At the ML-HSE06+D3 level, AgMg2InTe4 (P1) shows a formation energy of -0.6 eV atom⁻¹.
At the ML-r2SCAN level, the (100) YRhGe2 surface (Immm) shows a work function φ of 4.2 eV.
At the ML-r2SCAN level, Na2Li3La9Nd6O30 (I-42m) (remark: without LO-TO splitting) shows a maximum zone-center phonon frequency (no LO-TO splitting) of 805 cm-1.
According to ML-r2SCAN+rVV10, hcp Os(0001) covered by orthorhombic Y4C5(010) (remark: this method failed a lab check) has a work of separation of 3.4 J/m2.
At the ML model of a learned potential level, As20Ge21Se48Te11 glass shows a volumetric mass density of 4.3 g/cm^3.
At the ML-r2SCAN level, the (105) surface of Fe2Zn3 (I4/mmm) shows a work function φ of 4.6 eV.
According to ML-HSE06, jervisite (NaScSi2O6) has a formation energy of -3.1 eV atom⁻¹.
At the ML-r2SCAN+rVV10 level, K2TeO4 (P21/c) shows an estimated E_gap of 3.0 eV.
At the ML-r2SCAN level, FrSeSb (P6_3/mmc) shows an ε_elec from r2SCAN of 6.8.
At the ML-r2SCAN level, CaRhPt2Ga2 (P-3m1) shows a formation energy of -0.9 eV atom⁻¹.
At the ML-r2SCAN level, ZrNbSe (P4/nmm) shows an estimated E_gap of 0.0 eV.
According to ML-r2SCAN+rVV10, Sr2Mg3Ga2Te8 (Pnma) has a K_0 of 35 GPa.
At the ML-HSE06 level, the (001) P2O3 surface (Pccn) (from the bulk band edges) shows an E_vac − E_VBM of 6.6 eV.
According to ML-r2SCAN, crystalline Ru3TaN4/Al2O3 (remark: a learned potential made the glass) has a work of separation W_sep without relaxation of 1.5 J/m2.
At the ML-r2SCAN level, Hf2Si on top of AlGaN2(0001) shows an interfacial energy γ of -0.6 J/m2.
At the ML-r2SCAN level, FeW2O6 (Immm) shows an estimated E_gap of 0.0 eV.
At the ML-r2SCAN level, Ni14AlSi (P4/mmm) shows an unscreened plasma frequency of 4.2 eV.
At the ML-r2SCAN level, crystalline MoNbN2/ZrO2 (remark: a learned potential made the glass) shows a work of separation W_sep without relaxation of 2.3 J/m2.
According to ML-r2SCAN, YScSe3 (Cmcm) has an estimated E_gap of 0.5 eV.
At the ML-r2SCAN level, In2GaBAs4 (I-4) shows a K_0 of 73 GPa.
According to ML-r2SCAN with HSE06's shift, Ag16Ge27S44Se13 glass (remark: a learned potential made the glass; this method failed a lab check) has an estimated optical gap E_opt from Tauc extrapolation of 1.5 eV.
According to ML-r2SCAN+rVV10, NaBi3S5 (P-1) has an average electron effective mass of 0.4 m0.
According to ML-r2SCAN+rVV10, B0.55Si0.45OxNy glass (N/(N+O) = 0.45) (remark: a learned potential made the glass) has a volumetric mass density of 2.2 g/cm^3.
According to ML-r2SCAN, Ti2N on top of AlGaN2(000-1) has an interfacial energy γ of -0.1 J/m2.